Estimates for ideal, clean interfaces

ML-estimated r²SCAN+rVV10 run on orthorhombic titanium monosilicide (110) on a cubic Sr3SnO(110) substrate finished: ideal work of separation (W_sep) = 1.55 J m⁻²
ML-estimated r²SCAN+rVV10 run on rock-salt erbium arsenide (100) on a rhombohedral Ba2PCl(10-14) substrate (remark: this method failed a lab check: work of separation) finished: ideal work of separation (W_sep) = 0.73 J m⁻²